Output of a DFT surrogate.

| formula | symmetry | functional | predicted band gap E_g [eV] |
|---|---|---|---|
| trigonal Pt1 Sc2 Zr2 | P3̄m1 | ML-r2SCAN | 0.00 |
| hexagonal Al1 Ir1 Zr1 | P6̄2m | ML-r2SCAN | 0.00 |